Source of all values: a machine-learned model estimating the named method's output, not calculations or measurements. Some random noise has been added.

For the scandium interstitial at the HfIr3/Si (001) interface (remark: an idealized interface), estimated r2SCAN meta-GGA gives the best-site segregation energy as -3.54 eV.
Property: E$_{b}$ (neutral pair from neutral constituents, positive if bound); system: a Si–Ni defect pair (Si$_{\mathrm{O}}$–Ni$_{\mathrm{Cu}}$) in cuprite (dicopper oxide); estimated HSE06 hybrid DFT value: 1.6 eV.
Based on estimated HSE06 hybrid DFT, the association energy (> 0 is attractive) for neutral pair from neutral constituents for the Li_{i}-Li_{C} associate in carbon (C) (Fd-3m, cubic) is estimated at 5.7 eV.
Checked the estimated HSE06 hybrid DFT association energy for neutral defects (positive = bound) for the Ba-F pair (Ba_Ga–F_i) in gallium monoarsenide (GaAs) and got 1.30 eV.
Property: segregation energy (final minus initial energy as the dopant leaves the semiconductor interior for the best interface site); system: gallium on a host lattice site in the interfacial region of Er5Si3/Ge (001) (remark: an idealized interface); estimated r2SCAN meta-GGA value: -1.1 eV.
For a nearest-neighbor Ru<sub>Si</sub>–Na<sub>i</sub> pair in zinc-blende Si<sub>0.5</sub>Ge<sub>0.5</sub> (modeled as an ordered alloy), the estimated HSE06 hybrid DFT E<sub>b</sub> for neutral defects (energy released on pairing) is 1.7 eV.
The entry for B-terminated MgB2 (0001) coated with Mg (0001), with zirconium at an areal density of 5.3 nm^-2 at the boundary (remark: this method has passed no lab check, and failed one on pairs that react) records the estimated r2SCAN+rVV10 relaxed work of separation (cost per unit area of detaching the film, with the impurity on the more favourable face) as about 2.5 J/m².
When a Ru<sub>Zn</sub>-Ta<sub>i</sub> pair in zincblende zinc(II) sulfide (F-43m) is treated with estimated HSE06 hybrid DFT, the binding energy (positive if they attract) (between neutral defects) is 4.2 eV.
